Estimated by a model fitted to DFT

4H-SiC [P63mc], palladium in place of one carbon atom beside germanium on the silicon site; estimated HSE06; fixed-charge binding energy (q = -2): 0.08 eV
zinc-blende InP, substitutional niobium on the indium sublattice next to a P_i interstitial; estimated HSE06 (remark: shallow levels aren't counted); depth of the 0/-1 level below the CBM: 0.07 eV